At the ML-r2SCAN+rVV10 level, amorphous silicon magnesium oxynitride (Mg/(Si+Mg) = 0.14, N/(N+O) = 0.58) (remark: a learned potential made the glass) shows a Young's modulus of 173 GPa. At the ML-r2SCAN+rVV10 level, a-W0.46Ge0.29Pb0.25O2.21 (remark: a learned potential made the glass) shows a Young's modulus of 35.9 GPa. According to ML-r2SCAN, amorphous Co0.44Au0.22Fe0.16B0.18 alloy (remark: a learned potential made the glass; the modulus is about 15% above a fully relaxed glass's) has a Young's modulus of 122 GPa. According to ML-r2SCAN+rVV10, amorphous In68Ga15Zn11Se6 oxide (remark: a learned potential made the glass) has a Young's modulus of 105 GPa. At the ML-r2SCAN+rVV10 level, a-Ta0.54Ti0.31Nb0.15O2.34 (remark: a learned potential made the glass) shows a Young's modulus of 94 GPa. At the ML-r2SCAN+rVV10 level, amorphous In25As24S30Se21 (remark: a learned potential made the glass) shows a Young's modulus of 29.7 GPa. At the ML-r2SCAN+rVV10 level, amorphous hafnium gallium silicon oxynitride (Ga/(Hf+Ga+Si) = 0.21, Si/(Hf+Ga+Si) = 0.13, N/(N+O) = 0.5) (remark: a learned potential made the glass) shows a Young's modulus of 154 GPa. According to ML-r2SCAN+rVV10, a-Ge0.58As0.14Te0.28 (remark: a learned potential made the glass) has a Young's modulus of 42.7 GPa. At the ML-r2SCAN+rVV10 level, a-K0.09P0.07Te0.59S0.25 (remark: a learned potential made the glass) shows a Young's modulus of 17.9 GPa. According to ML-r2SCAN+rVV10, a-Zn0.83Al0.17O1.08 (remark: a learned potential made the glass) has a Young's modulus of 92 GPa. According to ML-r2SCAN+rVV10, amorphous Ge57Te30Se13 (remark: a learned potential made the glass) has a Young's modulus of 36.0 GPa. At the ML-r2SCAN+rVV10 level, amorphous Ni70Ge17Ti13 oxide (remark: a learned potential made the glass) shows a Young's modulus of 102 GPa.